Rough figures, taken from calculations and perturbed at random

crystal & space group & case & method & remark & result \\
\hline
AlAs & F4̄3m & interstitial K diffusion, zinc-blende, +1 charge state & approximate HSE06 & - & Em (3D) 1.46 eV \\
HfSiO4 & I41/amd & N migration by the vacancy mechanism, zircon-type, on O's site, paired with a vacancy of O, charge +1 & approximate r²SCAN & In r2SCAN a form with the empty site further from the guest, or the host further rearranged, lies up to 0.4 eV below the lowest compact form & barrier to migration in the [1 0 0] direction 2.3 eV \\
SnO₂ & P4₂/mnm & Sn-vacancy-assisted migration of Sn-site Nb, rutile, -3 charge state & approximate r²SCAN & - & barrier to migration in the [0 0 1] direction 4.01 eV \\
ZnO & P6₃mc & interstitial Fe diffusion, wurtzite, +2 charge state, unpaired electrons: 4 & approximate HSE06 & - & 2D migration barrier in the (0 0 1) plane 0.51 eV \\